Predictions of a model fitted to DFT for materials that may not exist (not calculations)

ML-r2SCAN+D3 gives amorphous As62Ge5Se25Te8 (remark: a learned potential made the glass) an energy of formation per atom of 0.06 eV/atom. ML-r2SCAN+D3 gives GeTeS glass (atomic ratio Ge:Te:S = 18:20:62) (remark: a learned potential made the glass) an energy of formation per atom of -0.09 eV/atom. ML-r2SCAN predicts that Ge17.5Al16.5Ta1.8O64.2 glass (remark: a learned potential made the glass) has an energy of formation per atom of -2.57 eV/atom. ML-r2SCAN+D3 gives AsSbTeSe glass (atomic ratio As:Sb:Te:Se = 31:21:15:33) (remark: a learned potential made the glass) an energy of formation per atom of -0.02 eV/atom. ML-r2SCAN predicts that amorphous Si85Ti10Y5 oxide (remark: a learned potential made the glass) has an energy of formation per atom of -2.98 eV/atom. ML-r2SCAN+D3 gives amorphous Ge8Sb19S73 (remark: a learned potential made the glass) an energy of formation per atom of -0.12 eV/atom. ML-r2SCAN+D3 gives AsTe glass (atomic ratio As:Te = 41:59) (remark: a learned potential made the glass) an energy of formation per atom of 0.12 eV/atom. ML-r2SCAN predicts that Mg13.4Y12.6Si10.9La3.6O59.5 glass (remark: a learned potential made the glass) has an energy of formation per atom of -3.30 eV/atom. ML-r2SCAN gives amorphous Sb61Mg39 oxide (remark: a learned potential made the glass) an energy of formation per atom of -2.21 eV/atom. ML-r2SCAN+D3 predicts that AlAsSe glass (atomic ratio Al:As:Se = 9:13:78) (remark: a learned potential made the glass) has an energy of formation per atom of -0.11 eV/atom. ML-r2SCAN+D3 gives amorphous Ge9Sb4S58Se29 (remark: a learned potential made the glass) an energy of formation per atom of -0.01 eV/atom. ML-r2SCAN predicts that a-Mg0.3Si0.29Ti0.23Ta0.18O1.79 (remark: a learned potential made the glass) has an energy of formation per atom of -2.96 eV/atom. ML-r2SCAN gives Si–Ta–Al–O–N glass (25.4 at.% Si, 7 at.% Ta, 2.4 at.% Al, 52.2 at.% O and 13 at.% N) (remark: a learned potential made the glass) an energy of formation per atom of -2.47 eV/atom. ML-r2SCAN+D3 predicts that GeTeSe glass (atomic ratio Ge:Te:Se = 30:48:22) (remark: a learned potential made the glass) has an energy of formation per atom of -0.01 eV/atom. ML-r2SCAN predicts that amorphous Ge57Al43 oxynitride with 34% N (remark: a learned potential made the glass) has an energy of formation per atom of -1.93 eV/atom. ML-r2SCAN predicts that Si–Al–O–N glass (28.3 at.% Si, 8.5 at.% Al, 51.2 at.% O and 12 at.% N) (remark: a learned potential made the glass) has an energy of formation per atom of -2.52 eV/atom.